Learned estimates of DFT results for materials that may not exist (not first-principles results).

crystal  symmetry  system  functional  result
tetragonal Sr2MnSiPd4Au  I-4m2  -  ML-r²SCAN  mean interband ε″ (800–2500 nm) 30.8
K4AuSb2  R-3m  -  ML-r2SCAN shifted to the HSE06 gap+SOC  refractive index for 589 nm light polarised parallel to the c-axis 4.04
orthorhombic HgCd2Te2In  Cmc21  (100) surface, from the bulk band edges  ML-HSE  electron affinity 4.39 eV
rhombohedral RaNb2O3(AsO4)2  R-3c  -  ML-r²SCAN  electron polaron coupling constant α 4.4
monoclinic Rh3Hf2Ag2  C2/m  -  ML-r²SCAN  imaginary part of the interband dielectric function at 0.75 eV 39.3
CoRh3O6  R3  -  ML-r2SCAN+U  zero-point vibrational energy (ZPVE) 76 meV atom⁻¹
In2Ge2O7(010) (C2/m) on top of Y2SiO5(10-1) (C2/c)  -  -  ML-r2SCAN+rVV10  shortest interatomic distance across the interface 2.05 Å
K2BaPb(PO4)2  P-3m1  -  ML-r2SCAN+U shifted to the HSE06 gap  ordinary refractive index at 589 nm 1.75